Values estimated by a neural network (not simulated directly)

ML-r²SCAN+U run on Cu3Be2O5 (space group Pmmm) finished: bulk modulus = 163 GPa
ML-r²SCAN run on MnCoFeGe (space group F-43m), (311) surface finished: surface energy per unit area = 2.03 J/m2
ML-r²SCAN run on Cs3YLu2Ge3S9 (space group P21/m) finished: formation energy from the elements = -1.53 eV per atom
ML-HSE06 run on (10-1) HgTaF7 surface (space group P21/m), from the bulk band edges finished: ionization potential = 10.93 eV